# Machine-learning estimates for real and hypothetical materials

ML-r2SCAN meta-GGA gives the (111) surface plane of Ni2Zn3Ba (Fd-3m, no. 227) a ΔE_ads(CO) at the r²SCAN level of -2.12 eV.

an ML model of the study of adsorption in HSE06 (starting from r2SCAN's structures) gives the (10-1) surface plane of Sc4HfTiN6 (C2/m, no. 12) an E_ad of N using HSE06 of 1.07 eV.

ML-BEEF-vdW, on RPBE's structures predicts that the (112) surface plane of La4Ni3Bi8 (P-4m2, no. 115) has an E_ads(S) from BEEF-vdW of -1.64 eV.

an ML model of the study of adsorption in HSE06+D4 (starting from r2SCAN's structures) predicts that the (131) surface plane of K2Cd2PoO6 (C2/m, no. 12) has a HSE06-D4 E_ad of F of 1.08 eV.